Surrogate-model predictions

Calculations on the N interstitial adjacent to Lu on the Hf site in baddeleyite-type hafnia with ML-predicted HSE06 hybrid DFT yield a binding energy E_b ((Lu_Hf-N_i)^{×} from Lu_Hf′ + N_i^{•}, energy released on pairing) of 0.55 eV. Calculations on Ca on Zr's site next to Fe on Zr's site in monoclinic ZrO2 in P21/c with estimated HSE06 hybrid DFT (remark: shallow levels aren't counted) yield an ε(-/2-) − E_v of 1.71 eV.